Values estimated by a neural network (not first-principles results):

amorphous Si43Hf31Mg26 oxide by ML-DFT-r2SCAN (remark: a learned potential made the glass) -> static dielectric constant 9
RbTmF₄ (space group P3), temperature: 300 by ML-DFT-r2SCAN -> Tr(κL)/3 of the isotopically pure material at 300 K (BTE, r2SCAN functional) 2.0 W/m-K
C₁₁H₁₄ClN₃O (space group P2₁), (101̄) slab by ML-DFT-r2SCAN -> IP 5.6 eV
MgScO₂ (space group P6₃/mmc), H in an interstitial position (Hᵢ) by ML-DFT-HSE06 (remark: further charges may be stable) -> trap level Et − Ev (1+/0) 0.7 eV